Values estimated by a neural network.

tetragonal ScAu6Si2 (space group No. 123) by ML-PBEsol => phonon-limited resistivity at 300 K 23 μΩ cm
MgPt2Sb (space group Fm-3m) by ML-PBEsol + spin-orbit coupling => phonon-limited resistivity at 300 K 37 μΩ cm
monoclinic Nd4InO3 (space group No. 12) by ML-r²SCAN => phonon-limited resistivity at 300 K 62 μΩ cm
hexagonal PrRhV (space group No. 189) by ML-r²SCAN => phonon-limited resistivity at 300 K 143 μΩ cm
tetragonal La6In12Cu (space group No. 139) by ML-r²SCAN => phonon-limited resistivity at 300 K 71 μΩ cm
monoclinic Sr6PtN (space group No. 12) by ML-r²SCAN => phonon-limited resistivity at 300 K 30 μΩ cm
Hf2Te (space group P63/mmc) by ML-PBEsol + spin-orbit coupling => phonon-limited resistivity at 300 K 68 μΩ cm
Ti2Mn2W2Pt (space group I4/mmm) by ML-r²SCAN => phonon-limited resistivity at 300 K 28 μΩ cm
rhombohedral Hf3MnGaCu2Pd8 (space group No. 160) by ML-r²SCAN => phonon-limited resistivity at 300 K 35 μΩ cm
orthorhombic YZrGe2 (space group No. 31) by ML-PBEsol => phonon-limited resistivity at 300 K 34 μΩ cm
monoclinic Tl2AgNpS4 (space group No. 10) by ML-r²SCAN => phonon-limited resistivity at 300 K 118 μΩ cm
monoclinic GdTe9Pd14 (space group No. 6) by ML-r²SCAN => phonon-limited resistivity at 300 K 88 μΩ cm
cubic FeCoSi (space group No. 216) by ML-r²SCAN => phonon-limited resistivity at 300 K 14 μΩ cm
rhombohedral Pt5ZnSn (space group No. 166) by ML-r²SCAN => phonon-limited resistivity at 300 K 22 μΩ cm
hexagonal HoTiB4 (space group No. 191) by ML-r²SCAN => phonon-limited resistivity at 300 K 9 μΩ cm
hexagonal Sc5Ge3 (space group No. 193) by ML-r²SCAN => phonon-limited resistivity at 300 K 87 μΩ cm
cubic HfNi3 (space group No. 221) by ML-r²SCAN => phonon-limited resistivity at 300 K 12 μΩ cm
monoclinic CrP2 (space group No. 12) by ML-r²SCAN => phonon-limited resistivity at 300 K 44 μΩ cm
trigonal SnRh2Ge2 (space group No. 164) by ML-r²SCAN => phonon-limited resistivity at 300 K 22 μΩ cm
ZrHf (space group Fd-3m) by ML-r²SCAN => phonon-limited resistivity at 300 K 40 μΩ cm
orthorhombic SmYAl4Zn2 (space group No. 44) by ML-r²SCAN => phonon-limited resistivity at 300 K 21 μΩ cm
tetragonal RuSn2 (space group No. 140) by ML-r²SCAN => phonon-limited resistivity at 300 K 21 μΩ cm
Ca2Ti (space group I4/mmm) by ML-r²SCAN => phonon-limited resistivity at 300 K 56 μΩ cm
orthorhombic SmPd5Mg4 (space group No. 65) by ML-r²SCAN => phonon-limited resistivity at 300 K 12 μΩ cm